Task: estimate the ML-r²SCAN result for CuH4Pb3N4O16 (01-15) in R3, rhombohedral (from the bulk band edges).
Answer: VBM depth below vacuum 6.7 eV

Q: What does ML-r2SCAN+U give for InNiTe2O6 in P-1, triclinic?
A: The estimated E_gap is 2.2 eV.

Task: estimate the ML-HSE result for the point defect Va_{Na} in NaTiBO4 in I-4, tetragonal (remark: further charges may be stable).
Answer: charge-state transition level (−/0) referenced to the VBM 0.8 eV

Task: estimate the ML-r2SCAN+rVV10 with HSE06 band edges result for a film of cubic Co2MnSi(111) on cubic zinc selenide (110) (remark: this method failed a lab check).
Answer: Schottky barrier Φn 0.7 eV

Q: What does ML-r²SCAN give for Y15Sc8Al4Ag3 in P42/ncm, tetragonal?
A: The ΔHf is -0.2 eV/atom.

Task: estimate the ML-HSE result for Na3Gd3Bi16As6O46 in Cc.
Answer: estimated E_gap 3.3 eV

Task: estimate the ML-r²SCAN result for ZnSiTeO6 in P312, trigonal.
Answer: static dielectric constant κ 12

Task: estimate the ML-r²SCAN result for La4Zn2O in I4/mmm, tetragonal.
Answer: incompressibility 55 GPa

Q: What does ML-r²SCAN give for Pb2O(SO4) in C2/m (remark: without LO-TO splitting)?
A: The highest Γ-point phonon frequency is 1120 cm^-1.

Q: What does ML-r²SCAN give for NdTi2GaC in P4/mmm, tetragonal?
A: The plasma energy is 2.6 eV.

Task: estimate the ML-RPBE result for the (100) surface of Ho2SnSe in I41/amd.
Answer: adsorption energy of CO calculated with the RPBE functional -0.6 eV

Q: What does ML-r2SCAN+rVV10 give for a rhombohedral PdCoO2(01-12)/trigonal platinum disulfide (0001) junction, lattice match 2 (remark: this method failed a lab check)?
A: The work per unit area to separate the interface into two free surfaces is 0.8 J m⁻².